About these data: all values are estimated by a machine-learned model of the named method and are neither calculated nor measured. Some random noise has been added.

With estimated DFT-HSE06, the incremental interstitial binding energy for Ge containing an interstitial C atom attached to a vacant site bordered by two Mg in substitutional positions (remark: all defects neutral) is 3.7 eV.
Note that the estimated DFT-r2SCAN best-site segregation energy (interface minus semiconductor interior) for the Hf interstitial at the junction of Ta₂B (relaxed from COD 1511330) and Si (111) (remark: an idealized interface) is about -3.1 eV.
For the segregation energy per atom (most stable interface position minus a position inside the semiconductor) of Al on the Si sublattice at the interface of HfGe (FeB type) on Si (110) (remark: an idealized interface), estimated DFT-r2SCAN yields -1.3 eV.
This section concerns substitutional Cd complexed with substitutional F in diamond cubic silicon, whose binding energy (positive if they attract) (between neutral defects) in estimated DFT-HSE06 is 2.28 eV.
According to estimated DFT-r2SCAN, the interfacial segregation energy (energy at the preferred interface site, taking the semiconductor interior as zero) for the Pt interstitial at the Ge (100) face beneath a layer of Ga₂O₃ (remark: an idealized interface; a learned potential made the glass) equals about -0.8 eV.
For the pairing energy (neutral pair from neutral constituents, energy cost of separating the pair) for hydrogen on the oxygen site neighboring carbon on the oxygen site in ferroelectric orthorhombic HfO₂, the estimated DFT-HSE06 value is 0.4 eV.
If you need the relaxed interfacial work of separation for BaWO₄ (001) (scheelite structure) coated with Cd (0001), with 0.93 ML of H at the boundary (remark: not checked against measurements), estimated DFT-r2SCAN gives 0.0 J m-2.
The entry for the complex formed by platinum at an interstitial site and lithium replacing germanium (Pt_i–Li_Ge) in zinc blende SiGe (alloy in an ordered configuration) records the estimated DFT-HSE06 binding energy (positive if they attract) (between neutral defects) as about 4.2 eV.
For S on Si's site next to Te on Si's site in diamond cubic Si (Fd-3m), the binding energy (isolated defects minus complex) for neutral defects at the estimated DFT-HSE06 level of theory is 1.73 eV.
Note on Sc at an interstitial site at the interface that Si (111) forms with Yb (remark: an idealized interface): interface segregation energy with estimated DFT-r2SCAN is -2.0 eV.
This section concerns the Ni_i defect attached to a vacancy whose nearest neighbours include four P in diamond cubic elemental silicon, whose interstitial detachment energy (cost of moving the added interstitial far from the cluster, all species neutral) in estimated DFT-HSE06 is about 3.0 eV.
Method: estimated DFT-r2SCAN; property: solute segregation energy (energy with the dopant at its preferred interface site less that with it in the semiconductor); structure: one Al atom in place of a host Si atom at the interface of Sn on Si (111) (remark: an idealized interface); value: -1.2 eV.
The estimated DFT-HSE06 number for the E_bind (neutral defects, isolated defects minus complex) of the complex formed by a Pt atom occupying a Si lattice site and the Zn interstitial in zincblende GeSi (#216, ordered alloy) is 1.9 eV.
The estimated DFT-HSE06 prediction for the attachment energy (one extra neutral interstitial joining a neutral cluster, positive if bound) of one Zr atom in an interstitial position attached to a vacancy decorated with one Te on adjacent substitutional sites in diamond cubic Si is 2.8 eV.
